Estimates for ideal, clean interfaces

Crystal	Functional	Remark	Result
Li (110)/ThN (111) interface	ML-estimated r2SCAN+rVV10	-	separation work 1.74 J m-2
Na(110) on CeO2(110) (fluorite structure)	ML-estimated r2SCAN+rVV10	this method failed a lab check: a work of adhesion's change between two substrates	ideal work of separation (W_sep) 1.2 J m-2